Values estimated by a neural network for real and hypothetical materials.

ML-HSE gives Ni$_{\mathrm{Sr}}$ in hexagonal Sr$_{2}$NO$_{6}$H$_{3}$ [#189] (remark: further charges may be stable) a donor level (1+/0) above E$_{v}$ of 0.71 eV.